At the ML-HSE06 with spin–orbit coupling level, In0.9375Al0.0625As0.5P0.5/Zn0.4375Cd0.5625S0.6875Te0.3125 on InP(001) (remark: this method failed a lab check) shows a hole barrier from the first layer into the second of 0.33 eV. At the ML-HSE06 with spin–orbit coupling level, AlAs0.3125Sb0.6875/MgS0.375Se0.4375Te0.1875 on ZnTe(110) (remark: this method failed a lab check) shows a hole barrier from the first layer into the second of 1.68 eV. According to ML-HSE06 with spin–orbit coupling, Si0.09375Ge0.90625/Si0.9375Ge0.0625 on InP(001) (remark: this method failed a lab check) has a hole barrier from the first layer into the second of 0.46 eV. According to ML-HSE06 with spin–orbit coupling, the interface of InAs1−xPx (x = 0.9375) with InAs1−xPx (x = 0.5625) (substrate: GaAs(110)) (remark: this method failed a lab check) has a hole barrier from the first layer into the second of -0.27 eV. According to ML-HSE06 with spin–orbit coupling, the interface of GaSb with In0.8125Al0.1875As0.6875Sb0.3125 (substrate: AlAs(001)) (remark: this method failed a lab check) has a hole barrier from the first layer into the second of 0.48 eV. At the ML-HSE06 with spin–orbit coupling level, the interface of Hg0.0625Cd0.75Mg0.1875Se0.3125Te0.6875 with HgxCd1−xTe (x = 0.4375) (substrate: CdTe(001)) (remark: this method failed a lab check) shows a hole barrier from the first layer into the second of -0.36 eV. According to ML-HSE06 with spin–orbit coupling, the interface of InxGa1−xAs (x = 0.875) with In0.0625Al0.9375P0.125Sb0.875 (substrate: GaSb(001)) (remark: this method failed a lab check) has a hole barrier from the first layer into the second of -0.11 eV. According to ML-HSE06 with spin–orbit coupling, the interface of Zn0.625Cd0.375S0.9375Te0.0625 with Ge (substrate: GaAs(001)) (remark: this method failed a lab check) has a hole barrier from the first layer into the second of -1.67 eV. At the ML-HSE06 with spin–orbit coupling level, the interface of AlxGa1−xSb (x = 0.1875) with InAs (substrate: AlSb(001)) (remark: this method failed a lab check) shows a hole barrier from the first layer into the second of 0.45 eV. At the ML-HSE06 with spin–orbit coupling level, the interface of InAs with InxAl1−xSb (x = 0.0625) (substrate: InAs(110)) (remark: this method failed a lab check) shows a hole barrier from the first layer into the second of -0.33 eV. At the ML-HSE06 with spin–orbit coupling level, the interface of AlAs1−xSbx (x = 0.5) with InxGa1−xAs (x = 0.5) (substrate: InP(110)) (remark: this method failed a lab check) shows a hole barrier from the first layer into the second of -0.04 eV. According to ML-HSE06 with spin–orbit coupling, InP0.8125Sb0.1875/In0.375Al0.25Ga0.375As0.125P0.875 on InP(001) (remark: this method failed a lab check) has a hole barrier from the first layer into the second of 0.34 eV. At the ML-HSE06 with spin–orbit coupling level, In0.1875Al0.125Ga0.6875As/In0.3125Ga0.6875As0.3125P0.6875 on Si(001) (remark: this method failed a lab check) shows a hole barrier from the first layer into the second of 0.30 eV. At the ML-HSE06 with spin–orbit coupling level, Al0.1875Ga0.8125As/InAs on InP(001) (remark: this method failed a lab check) shows a hole barrier from the first layer into the second of -0.08 eV. According to ML-HSE06 with spin–orbit coupling, the interface of GaP1−xSbx (x = 0.6875) with In0.375Ga0.625As0.8125Sb0.1875 (substrate: InAs(001)) (remark: this method failed a lab check) has a hole barrier from the first layer into the second of 0.18 eV. According to ML-HSE06 with spin–orbit coupling, the interface of GaAs1−xSbx (x = 0.9375) with InxAl1−xAs (x = 0.75) (substrate: InAs0.9375Sb0.0625(110)) (remark: this method failed a lab check) has a hole barrier from the first layer into the second of 0.65 eV.